Provenance: each value below was estimated by a machine-learned model emulating the named method, and none was calculated or measured. Some random noise has been added.

Evaluating the binding energy (drop in energy from two distant neutral defects to one neutral pair) for Ta at an interstitial site and the Ag_Si substitutional defect in adjacent positions in the SiGe (F-43m) lattice with ML-HSE06 gives about 1.9 eV.
For a single Ba atom replacing Si adjacent to one Ru atom in an interstitial position in silicon, the ML-HSE06 pair binding energy (neutral charge states, negative if unbound) is 2.6 eV.
Density functional theory with ML-HSE06 puts the binding energy (drop in energy from two distant neutral defects to one neutral pair) for Ba at a site normally held by Ge and Se at a site normally held by Si on neighbouring sites in SiGe at 2.6 eV.
Within ML-HSE06, the interstitial trapping energy for the complex formed when the Ni interstitial joins the P2V complex in Ge (remark: all defects neutral) comes to 3.6 eV.
[ML-HSE06] The pair binding energy for SiGe (F-43m) containing Na substituting for Ge and the Se_Si substitutional defect as nearest neighbours (remark: all defects neutral) is 2.77 eV.
In the case of an interstitial Li atom bound to a vacancy decorated with two Mg on adjacent substitutional sites in silicon, the interstitial trapping energy (energy before capture minus energy after, neutral charge states throughout) from ML-HSE06 is 1.0 eV.
For reference, the ML-HSE06 complex binding energy (sum of the two neutral formation energies minus that of the neutral pair) for the nearest-neighbour configuration of a single Ag interstitial and the H_Si substitutional defect in SiGe, ordered as zinc blende (the real alloy is random) is 2.7 eV.
Note on an extra S atom between lattice sites added to a cluster of two Te substituted next to a vacancy in Ge (Fd-3m): neutral-interstitial binding energy with ML-HSE06 is 2.4 eV.
Estimated sequential binding energy (energy with which the preformed neutral cluster holds one further neutral interstitial) for an extra W atom between lattice sites held at a monovacancy with two Sb substituted in its first shell in Si (ML-HSE06): 2.7 eV.
ML-HSE06 defect-pair binding energy (all species neutral, positive for attraction) for Y occupying one Si site directly beside Sn at a site normally held by Si in SiGe, ordered as zinc blende (the real alloy is random): 0.1 eV.
Result for one Al atom in an interstitial position attached to the Al3V complex in silicon (remark: all defects neutral), ML-HSE06 level, interstitial trapping energy: 2.6 eV.
We consider the vacancy-dopant cluster In4V in Ge with the Zr interstitial attached, for which the ML-HSE06 incremental binding energy (separate cluster and interstitial minus the combined complex, all neutral) is 1.58 eV.
